Estimates for ideal, clean interfaces

At the ML-r²SCAN+rVV10 level, Pm-3m Sr3SnO(100) on Pnma IrGe(001) shows an interface separation energy of 2 J/m².

At the ML-r²SCAN+rVV10 level, CuGaTe2(110) [I-42d]/NdPdBi(110) [F-43m] shows an interface separation energy of 1.1 J/m².

At the ML-r²SCAN+rVV10 level, Pd(111) on Ta-ended tungsten carbide-type TaN(0001) (remark: this method has passed no lab check, and failed one on pairs that react) shows a work of interfacial separation per unit area of 5.7 J/m².

According to ML-r²SCAN+rVV10, MoO2(10-1) [P21/c]/SnO2(101) [P42/mnm] (remark: this method failed a lab check: work of separation) has an interface separation energy of 3.5 J/m².

At the ML-r²SCAN+rVV10 level, P4/mmm TaRu(110) on P42/mnm GeO2(100) (remark: this method failed a lab check: work of separation) shows an interface separation energy of 3.4 J/m².

According to ML-r²SCAN+rVV10, YbIn(100) [Pm-3m]/Co2FeAl(100) [Fm-3m] has an interface separation energy of 3.2 J/m².

At the ML-r²SCAN+rVV10 level, VB(010) [Cmcm]/La(0001) [P63/mmc] shows an interface separation energy of 3 J/m².

According to ML-r²SCAN+rVV10, Cmcm SrSn(010) on P21/c Ba2Bi2O5(10-1) (remark: this method failed a lab check: work of separation) has an interface separation energy of 0.8 J/m².

At the ML-r²SCAN+rVV10 level, HfC(100) [Fm-3m]/Ca2SnO4(101) [Pbam] (remark: this method failed a lab check: work of separation) shows an interface separation energy of 1.3 J/m².

At the ML-r²SCAN+rVV10 level, Mg(0001) on Sn-ended Zr2SnC(0001) (remark: this method has passed no lab check, and failed one on pairs that react) shows a work of interfacial separation per unit area of 1.8 J/m².

At the ML-r²SCAN+rVV10 level, Pbcn Mo2C(010) on Pnma SnSe(100) (remark: this method failed a lab check: work of separation) shows an interface separation energy of 2 J/m².

According to ML-r²SCAN+rVV10, Pb(001) on SnO2(101) (rutile structure) (remark: this method failed a lab check: a work of adhesion's change between two substrates) has a work of interfacial separation per unit area of 1 J/m².

According to ML-r²SCAN+rVV10, Ca4Sb2O(001) [I4/mmm]/BaSiO3(001) [P212121] has an interface separation energy of 1 J/m².

At the ML-r²SCAN+rVV10 level, TiIr3(110) [Pm-3m]/W2B(101) [I4/mcm] shows an interface separation energy of 7 J/m².

At the ML-r²SCAN+rVV10 level, I41/a SrMoO4(001) on Pm-3m PbTiO3(100) shows an interface separation energy of 1.3 J/m².

According to ML-r²SCAN+rVV10, Sb2Se3(100) [Pnma]/Cu2S(100) [P43212] has an interface separation energy of 0.5 J/m².